These calculated values have been blurred a little, so none is exact

At the approximate DFT-HSE06 level, a defect pair of a Ga dopant on a Hf site and a Mg dopant on a Hf site in ordered Hf0.5Zr0.5O2 [Pc] (an ordered alloy) (remark: some electrons of Ga_Hf–Mg_Hf(-5) may be the host's own; Ga_Hf–Mg_Hf(-5) may not be converged; the host may rearrange around Ga_Hf–Mg_Hf(-5); some electrons of Ga_Hf(-3) may be the host's own; the host may rearrange around Ga_Hf(-3)) shows a binding energy (positive if they attract) (Ga_Hf(-3) + Mg_Hf(-2) → Ga_Hf–Mg_Hf(-5)) of -0.79 eV.
At the approximate DFT-HSE06 level, a defect pair of an Al dopant on a Hf site and an Y dopant on a Hf site in monoclinic HfO2 shows a binding energy (positive if they attract) (Fermi level at mid-gap) of -0.13 eV.
According to approximate DFT-HSE06, a defect pair of an As dopant on a Si site and a S dopant on a C site in 4H-SiC has a transition level below conduction band (+2/+1) of 1.2 eV.
At the approximate DFT-HSE06 level, a defect pair of a N dopant on an O site and a Sc dopant on a Zr site in monoclinic ZrO2 shows a transition level below conduction band (+2/+1) of 3.43 eV.
At the approximate DFT-r2SCAN level, interstitial Cu diffusion in zinc-blende BN [F-43m] (charge state +1) shows a migration barrier (in all three dimensions) of 0.48 eV.
At the approximate DFT-HSE06 level, a defect pair of a Ge dopant on a Si site and the O self-interstitial in alpha-quartz SiO2 [P3_221] shows a transition level above valence band (+2/+1) of 0.66 eV.